Machine-learned estimates follow: all values approximate what the named method would give, and none is a calculation or measurement. Some random noise has been added.

The association energy (isolated defects minus complex) for neutral pair from neutral constituents that ML-predicted HSE06 assigns to Cu$_\text{i}$–Ti$_\text{i}$ in AlAs is 0.57 eV.
Here the binding energy (positive if they attract) (between neutral defects) for As on Cd's site next to interstitial O in zinc-blende CdTe (F-43m) is given by ML-predicted HSE06 as 2.3 eV.
In ML-predicted HSE06, the binding energy for neutral defects (isolated defects minus complex) associated with fluorine incorporated on the oxygen sublattice adjacent to bromine incorporated on the oxygen sublattice in beta-gallium(III) oxide (C2/m, monoclinic) is -0.3 eV.
The short answer is that the ML-predicted HSE06 binding energy (positive if they attract) (between neutral defects) for the Sb_O-Sn_Zr associate in baddeleyite (ZrO2) is about 0.47 eV.
At the ML-predicted HSE06 level, the binding energy (neutral pair from neutral constituents, energy cost of separating the pair) for a Li interstitial paired with a vanadium interstitial in beta-Ga$_2$O$_3$ is 0.1 eV.
The ML-predicted HSE06 value of the Eb for neutral pair from neutral constituents (> 0 is attractive) for the In_Ti-H_O associate in tetragonal strontium titanate (I4/mcm) is about 0.97 eV.
When the Al_i–Sc_i complex in β-trisilicon tetranitride is treated with ML-predicted HSE06, the binding energy (positive if they attract) (between neutral defects) is about 1.4 eV.
Note that the ML-predicted HSE06 binding energy (positive if they attract) (between neutral defects) for a vacancy of O next to Li on Y's site in cubic Y2O3 (Ia-3) is 7.0 eV.
Our ML-predicted HSE06 estimate of the binding energy for neutral defects (isolated defects minus complex) for Sc on Ga's site next to interstitial Mo in CuAu-I ordered InGaAs2 (P-4m2, an ordered alloy) is 1.0 eV.
The ML-predicted HSE06 prediction for the pairing energy for neutral defects (positive = bound) of the (F<sub>O</sub>–Bi<sub>Si</sub>) defect complex in alpha-quartz silicon(IV) oxide is about 3.6 eV.
We report the ML-predicted HSE06 E_bind for neutral pair from neutral constituents (energy cost of separating the pair) for a vacancy of Zn next to interstitial Sc in wurtzite ZnO (P63mc) as 7.4 eV.
For reference, the ML-predicted HSE06 pairing energy for neutral defects (isolated defects minus complex) for N on As's site next to Te on As's site in zinc-blende GaAs (F-43m) is 0.9 eV.
